These calculated values have been blurred a little, so none is exact.

Here the unrelaxed W_sep for Co3Mo on amorphous Al2O3 (remark: a learned potential made the glass) is given by approximate r²SCAN as 1.8 J m-2.
At the approximate HSE06 level, the metastable (0/-1) acceptor level above the valence band for interstitial O (Oᵢ) in hexagonal La₂O₃ is 2.94 eV.
Evaluating the φ_Bn for a NiGe(001) [Pnma] contact on HfO₂(100) [P4₂/nmc] (remark: this method failed a lab check: a barrier's change between two metals on one substrate) with approximate r²SCAN+rVV10 with HSE06 band edges gives about 2.13 eV.
The approximate HSE06 association energy for neutral defects (positive = bound) for C on Ga's site next to a vacancy of Ga in wurtzite GaN (P63mc) is 3.4 eV.
Turning to the La₀.₅Bi₀.₅ScO₃/K₀.₅Na₀.₅NbO₃ interface on a (001) KTaO₃ substrate (remark: this method failed a lab check: barrier for electrons), the approximate dielectric-dependent hybrid + spin-orbit coupling conduction band offset (K₀.₅Na₀.₅NbO₃ relative to La₀.₅Bi₀.₅ScO₃) amounts to about -1.61 eV.
What does approximate HSE06 give for the association energy for neutral defects (positive = bound) of a pair made of La at the Hf position and N at the O position (LaHf–NO) in hafnon (HfSiO₄)? about 1.16 eV.
Method: approximate HSE06; property: (0/-1) acceptor level above the valence band; structure: a pair made of C at the O position and Ge at the Al position (CO–GeAl) in corundum (Al₂O₃); value: about 4.6 eV.
The value we adopt for the approximate HSE06 relative energy (Si site in bulk-like Si₀.₇₅Ge₀.₂₅ vs. main interface site) of Tl in place of Ge or Si at the interface of Si0.75Ge0.25 on Si(110) (1.19×10¹⁴ per cm²) (remark: the alloy is an ordered stand-in) is -0.09 eV.
For a film of BAs(111)B [F4̄3m] on La₂O₃(0001) [P3̄m1], we find the approximate r²SCAN+rVV10 W_sep to be 0.92 J m-2.
According to approximate r²SCAN, the valence band offset (GaP relative to Si) for the GaP/Si(001) interface equals -0.83 eV.
For InAs/GaP0.0625Sb0.9375 on InAs(110), the valence band offset (InAs relative to GaP₀.₀₆₂₅Sb₀.₉₃₇₅) expected from approximate HSE06 + spin-orbit coupling is -0.77 eV.
Question: For a Σ17(410) grain boundary in Cu, second form, with S in hole 1 and S in hole 3, what is the GB segregation energy E_seg per defect in approximate r²SCAN? Answer: about -1.31 eV.
We consider Te in place of Ge or Si at the interface of Si0.5Ge0.5 on Si(110) (1.19×10¹⁴ per cm²) (remark: the alloy is an ordered stand-in), for which the approximate HSE06 energy to move the dopant from the silicon interior to the Si₀.₅Ge₀.₅ interior is about -0.03 eV.
The predicted φ_Bn for AuSb₂ on top of Ge(100) (remark: this method failed its lab check), using approximate r²SCAN with HSE06 band edges, is 0.7 eV.
What does approximate r²SCAN+rVV10 with HSE06 band edges give for the φ_Bn of a PtSe₂(0001) [P3̄m1] contact on CaMg₂Sb₂(0001) [P3̄m1] (remark: this method failed a lab check: a barrier's change between two metals on one substrate)? about 1.6 eV.
